Task: estimate the ML-r2SCAN meta-GGA result for SrPtGa$_{2}$ [Cmcm].
Answer: optical reflectivity R at 450 nm 43.8 %

Task: estimate the ML-r2SCAN meta-GGA result for MoMn$_{2}$PtN [P4/mmm].
Answer: optical reflectivity R at 450 nm 50.2 %

Task: estimate the ML-r2SCAN meta-GGA result for LuNi$_{3}$Sn$_{4}$As$_{5}$ [Pmm2].
Answer: optical reflectivity R at 450 nm 57.2 %

Task: estimate the ML-r2SCAN+rVV10 result for Ba3Sr3Ni3As2Ru3 [Pmmm].
Answer: optical reflectivity R at 450 nm 43.0 %

Q: What does ML-r2SCAN meta-GGA give for Pt$_{2}$Ag$_{3}$Li$_{2}$ [C2/m]?
A: The optical reflectivity R at 450 nm is 51.9 %.

Q: What does ML-r2SCAN meta-GGA give for LaHf$_{4}$Zr$_{3}$Al$_{2}$Rh [Cmme]?
A: The optical reflectivity R at 450 nm is 52.4 %.

Q: What does ML-r2SCAN meta-GGA give for Ba13Sr3 [P4/mnc]?
A: The optical reflectivity R at 450 nm is 53.0 %.

Task: estimate the ML-r2SCAN meta-GGA result for LaIr$_{2}$Co$_{4}$ [P4$_{2}$/mnm].
Answer: optical reflectivity R at 450 nm 58.3 %

Task: estimate the ML-r2SCAN meta-GGA result for La$_{2}$Ir$_{4}$Ge$_{3}$Te [Pm].
Answer: optical reflectivity R at 450 nm 43.5 %

Task: estimate the ML-r2SCAN+rVV10 result for La$_{3}$MgNS [P2$_{1}$/m].
Answer: optical reflectivity R at 450 nm 28.5 %

Q: What does ML-r2SCAN meta-GGA give for La$_{3}$Al$_{2}$In$_{10}$Hg$_{2}$ [Immm]?
A: The optical reflectivity R at 450 nm is 66.3 %.

Q: What does ML-r2SCAN meta-GGA give for ScAg3 [I4/mmm]?
A: The optical reflectivity R at 450 nm is 43.1 %.

Q: What does ML-r2SCAN meta-GGA give for La$_{8}$Nd$_{2}$Mg [C2/m]?
A: The optical reflectivity R at 450 nm is 68.2 %.

Q: What does ML-r2SCAN meta-GGA give for BaTbSn$_{2}$ [Amm2]?
A: The optical reflectivity R at 450 nm is 45.3 %.

Task: estimate the ML-r2SCAN meta-GGA result for EuDyMg4Cu18 [Pmn21].
Answer: optical reflectivity R at 450 nm 57.4 %

Q: What does ML-r2SCAN meta-GGA give for IrScGa [F-43m]?
A: The optical reflectivity R at 450 nm is 47.3 %.